# ML estimates (not first-principles results)

- W3MoO2S6 (space group P-6m2, no. 187): ML-r2SCAN and r2SCAN+rVV10 reflectance below the gap 0.27
- NiSi3Bi2 (space group P1, no. 1): ML-DFT-r2SCAN reflectance below the gap 0.45
- strontium scandium oxide (Sr2Sc2O5) (space group Ima2, no. 46): ML-DFT-HSE06 reflectance below the gap 0.09
- Hg4CeN4 (space group P-1): ML-DFT-HSE06 reflectance below the gap 0.24
- Rh(SeF6)F (space group P1): ML-DFT-HSE06 reflectance below the gap 0.059
- Mg2Cd14TeS15 (space group P-1): ML-DFT-HSE06 reflectance below the gap 0.15
- Mn(BF4)F (space group C2/c): ML-DFT-HSE06 reflectance below the gap 0.026
- NH4CoPO4·H2O (space group Pnma, no. 62): ML-DFT-HSE06 reflectance below the gap 0.056
- bismuth vanadium oxide (Bi3VO7) (space group C2221, no. 20): ML-DFT-HSE06 reflectance below the gap 0.19
- KUCdGeO6 (space group Pm-3m, no. 221): ML-DFT-HSE06 reflectance below the gap 0.11
- CsNb3O8 (space group Cmcm): ML-DFT-r2SCAN reflectance below the gap 0.11
- cobalt gallium bismuth oxide (Co2GaBiO6) (space group R3, no. 146): ML-DFT-HSE06 reflectance below the gap 0.18
- sodium uranium fluoride (NaUF6) (space group Fm-3m, no. 225): ML-DFT-HSE06 reflectance below the gap 0.028
- NaLiN2ClF (space group Pmmm, no. 47): ML-DFT-r2SCAN reflectance below the gap 0.042
- bismuth scandium oxide (BiScO4) (space group P2/c, no. 13): ML-DFT-r2SCAN reflectance below the gap 0.16
- calcium magnesium sulfide (CaMgS2) (space group R-3m, no. 166): ML-DFT-HSE06 reflectance below the gap 0.14